These calculated values have been blurred a little, so none is exact

crystal, symmetry, system, functional, remark, result
ordered Hf0.5Zr0.5O2, Pc, "fluorine-on-oxygen substitution next to interstitial hydrogen (F_O–H_i), an ordered alloy", approximate HSE06, -, "pairing energy ((F_O-H_i)^{2+} formed from F_O^{1+} + H_i^{1+}, positive means attraction) 0.05 eV"
bixbyite indium oxide, Ia-3, fluorine-on-oxygen substitution next to a fluorine-on-oxygen substitution (FO–FO), approximate HSE06, -, "pairing energy ((F_O-F_O)^{2+} formed from F_O^{1+} + F_O^{1+}, positive means attraction) -0.65 eV"
baddeleyite-type hafnium oxide, -, lanthanum-on-hafnium substitution next to interstitial hydrogen (La_Hf–H_i), approximate HSE06, -, "pairing energy (neutral defects, positive means attraction) 5 eV"
alpha-quartz SiO2, P3221, C on Si's site next to F on O's site, approximate HSE06, the host may rearrange around F_O(0), "pairing energy (neutral defects, positive means attraction) 2.18 eV"